Estimated by a model fitted to DFT

formula  functional  remark  work of separation [J/m2]
film of I4<sub>1</sub>md NbP (101) on P4<sub>2</sub>/nmc HgI<sub>2</sub> (001)  ML-r2SCAN+rVV10  this method failed a lab check: work of separation  1.19
film of Cmcm ScGe (010) on Cc Cu<sub>2</sub>SnS<sub>3</sub> (010)  ML-r2SCAN+rVV10  this method failed a lab check: work of separation  1.72
film of Fm-3m Rh (110) on Cmcm HfGe<sub>2</sub> (010)  ML-r2SCAN+rVV10  -  5.02
film of I4/mcm Fe<sub>2</sub>B (101) on R-3m MgCN<sub>2</sub> (01-12)  ML-r2SCAN+rVV10  this method failed a lab check: work of separation  0.91
Im-3m V(110) on P63/mmc InGaO3(0001)  ML-r2SCAN+rVV10  this method failed a lab check: work of separation  3.9
film of P4<sub>2</sub>/mnm RuO<sub>2</sub> (100) on Pnnm Pd<sub>2</sub>B (110)  ML-r2SCAN+rVV10  -  1.96
Im-3m Ta(100) on Pnma NiGe(101)  ML-r2SCAN+rVV10  -  4.4
Fm-3m YSe(100) on P63/mmc Ru2B3(10-12)  ML-r2SCAN+rVV10  -  2.53
Pm-3m ScRh3(100) on Pm-3m LaPd3(100)  ML-r2SCAN+rVV10  -  3.88
film of R-3m LiPb (10-11) on R-3m B (01-12)  ML-r2SCAN+rVV10  this method failed a lab check: work of separation  2.38
I4/mmm In(001) on Fddd Sc2Te3(001)  ML-r2SCAN+rVV10  this method failed a lab check: work of separation  0.54
film of Pm-3m LuMg (100) on I4<sub>1</sub>/a SrWO<sub>4</sub> (001)  ML-r2SCAN+rVV10  this method failed a lab check: work of separation  3.1
P63/mmc Cr2AlC(0001) on Pna21 CdP2(010)  ML-r2SCAN+rVV10  this method failed a lab check: work of separation  2.84
film of P2<sub>1</sub>3 ZrOS (110) on Pnnm PtO<sub>2</sub> (100)  ML-r2SCAN+rVV10  -  1.99
film of P6<sub>3</sub>/mmc ZrNi<sub>3</sub> (0001) on P6<sub>3</sub>/mmc Mg (10-10)  ML-r2SCAN+rVV10  -  2.67
film of P6<sub>3</sub>/mmc NiSb (0001) on P6<sub>3</sub>/mmc Tm (0001)  ML-r2SCAN+rVV10  -  3.81
Fm-3m Al(100) on R-3m RbErS2(0001)  ML-r2SCAN+rVV10  this method failed a lab check: work of separation  0.23
Fm-3m ThSe(100) on P6/mmm ThNi2(0001)  ML-r2SCAN+rVV10  -  2.58
P-62m TaN(10-11) on Pnna SnWO4(010)  ML-r2SCAN+rVV10  this method failed a lab check: work of separation  0.91
Ti-terminated Ti<sub>2</sub>SnC (0001) covered by Os (0001)  ML-r2SCAN+rVV10  this method has passed no lab check, and failed one on pairs that react  5.74
Pnma CsPbBr3(010) on F-43m BN(100)  ML-r2SCAN+rVV10  -  0.49
film of Fm-3m Ni (100) on Pm-3m HoRh (110)  ML-r2SCAN+rVV10  -  3.6
film of Fd-3m Lu<sub>2</sub>Sn<sub>2</sub>O<sub>7</sub> (110) on Pm-3m CsAu (110)  ML-r2SCAN+rVV10  -  0.85
film of P-3m1 CaMg<sub>2</sub>Sb<sub>2</sub> (0001) on R-3c Al<sub>2</sub>O<sub>3</sub> (01-12)  ML-r2SCAN+rVV10  -  0.94